Surrogate-model predictions

Crystal	Symmetry	Case	Functional	Remark	Result
alpha-quartz SiO2	P3221	Sb_Si-Sn_Si complex	ML-estimated HSE06	-	energy lowering upon pairing, Sb_Si(+1) + Sn_Si(0) → Sb_Si–Sn_Si(+1) -0.01 eV
C-type Sc2O3	-	P on the O site beside Be in place of one Sc atom	surrogate HSE06	shallow levels aren't counted	+2/0 level below the conduction band minimum 2.58 eV
wurtzite GaN	-	interstitial C atom adjacent to substitutional Fe on the Ga site	ML-HSE06	-	binding energy (positive if they attract) (Fe_Ga(0) + C_i(+2) → Fe_Ga–C_i(+2)) 0.35 eV
monoclinic Ga2O3	-	nearest-neighbour pair of Zn at a site normally held by Ga and substitutional C on the Ga site	estimated HSE06	-	binding energy (positive if they attract) (between neutral defects) 3.95 eV
monoclinic HfO2	-	Nb_Hf-Be_i complex	ML-estimated HSE06	-	binding energy of the neutral pair 0.47 eV
InGaZnO4	P2/m	Sc on Ga's site next to Zn on Ga's site, an ordered alloy	ML-predicted HSE06	-	binding energy, neutral complex from neutral partners 0.07 eV
rock-salt TiC	-	substitutional Mg on the Ti sublattice diffusing with a Ti vacancy	surrogate r2SCAN	-	long-range migration barrier 5.2 eV
c-In2O3	-	Ge substituting for In beside a Be atom occupying an In site	ML-estimated HSE06	-	binding energy (positive if they attract) (Be_In(0) + Ge_In(+1) → Be_In–Ge_In(+1)) 0.25 eV
sphalerite (ZnS)	-	Be_Zn-V_Zn pair	ML-estimated HSE06	-	energy lowering upon pairing, Be_Zn(0) + v_Zn(0) → Be_Zn–v_Zn(0) 0.28 eV
anatase TiO2	I41/amd	nearest-neighbor pair of indium substituting for titanium and substitutional carbon on the oxygen sublattice	ML-estimated HSE06	-	pair binding energy for a Fermi level at mid-gap 0.89 eV
YF3	Pnma	Ni_int [+1], orthorhombic	ML-HSE06	-	migration enthalpy 1.26 eV
wurtzite BeO	-	nearest-neighbor pair of an extra, interstitial Cl atom and Cl substituting for O	ML-estimated HSE06	shallow levels aren't counted	transition level above valence band (+1/0) 4.73 eV
monoclinic ZrO2	-	one Na atom in place of a host Zr atom directly beside a vacant Zr site	ML-HSE06	-	Fermi-level-dependent binding energy at mid-gap -1.08 eV
4H-SiC	-	N on Si's site next to S on C's site	ML-estimated HSE06	-	neutral binding energy 3.06 eV
Al2O3	-	Re on the Al site paired with a Al vacancy [-2], corundum	ML-estimated HSE06	-	migration energy 2.95 eV
rhombohedral LaAlO3	-	complex of the Nb-on-La substitution and Mg at a site normally held by La at nearest-neighbour separation	ML-HSE06	shallow levels aren't counted	+1/0 level, VBM-referenced 3.28 eV
CaF2	Fm-3m	complex of substitutional O on the F site and Br at a site normally held by F at nearest-neighbour separation	surrogate HSE06	-	binding energy at E_F = mid-gap 0.57 eV
silicon	-	nearest-neighbor pair of Se substituting for Si and a Ga_Si substitution	surrogate HSE06	-	stabilization energy of the pair in Ga_Si(-1) + Se_Si(+2) → Ga_Si–Se_Si(+1) 1.41 eV
β-Si3N4	-	Sn at a site normally held by Si immediately neighbouring the Hf-on-Si substitution	estimated HSE06	-	pair binding energy at total charge -2 0.48 eV
litharge-type SnO	-	arsenic substituting for oxygen next to nitrogen replacing an oxygen atom	surrogate HSE06	shallow levels aren't counted	ε(-1/-2) above the valence band maximum 0.43 eV
hexagonal GeO2	-	S_O-H_i pair	ML-predicted HSE06	shallow levels aren't counted	ε(+1/-1) referenced to the valence band edge 4.6 eV
TaC	Fm-3m	Ni on Ta moving with a neighbouring V_Ta, rock-salt	surrogate r2SCAN	-	diffusion barrier 4.08 eV
C-type Y2O3	-	nearest-neighbor pair of chlorine on the oxygen site and carbon substituting for oxygen	estimated HSE06	shallow levels aren't counted	location of ε(0/-1) above the valence band edge 3.41 eV
CuAu-I ordered InGaAs2	P-4m2	B on Ga's site next to N on As's site, an ordered alloy	ML-HSE06	-	charge-conserving binding energy for B_Ga(0) + N_As(0) + 2 e⁻ → B_Ga–N_As(-2) -0.35 eV
Ag	-	P_Ag–V_Ag complex, fcc	ML-estimated r2SCAN	-	migration barrier 0.51 eV
B4 ZnO	-	1NN complex of La at a site normally held by Zn with Al at a site normally held by Zn	estimated HSE06	-	charge-neutral pair binding energy -0.38 eV
zinc-blende GaAs	-	Sn_Ga substitutional defect with Ag occupying one Ga site as its nearest neighbour	ML-HSE06	shallow levels aren't counted	transition level above valence band (0/-1) 0.33 eV
AlAs	-	Ar_int^0, zinc-blende	ML-predicted r2SCAN	-	migration barrier 1.18 eV
tetragonal SrTiO3	-	In_Sr-P_O pair	ML-HSE06	-	pair binding energy for a Fermi level at the conduction band's bottom 0.58 eV
MgO	Fm-3m	complex of an extra Cu atom between lattice sites and As substituting for O at nearest-neighbour separation	ML-estimated HSE06	-	fixed-charge binding energy for As_O(+1) + Cu_i(+2) → As_O–Cu_i(+3) -0.06 eV
Cu2O	-	interstitial Si atom carrying total charge +2, cuprite	ML-estimated r2SCAN	-	migration barrier 0.78 eV
HfZrO4	Pc	1NN complex of W occupying one Hf site with Zn occupying one Hf site, an ordered alloy	estimated HSE06	-	equilibrium binding energy at mid-gap 1.04 eV